{"formula": "MoHf3Sr3N8", "sg": "P-4m2, no. 115", "xc": "ML-r2SCAN meta-GGA", "me* [m₀]": 0.5}